Formula	Space group	Theory	Minimum unscreened plasma energy over polarizations [eV]
La₅CuO₄	Pmm2	ML-DFT (r2SCAN)	1.58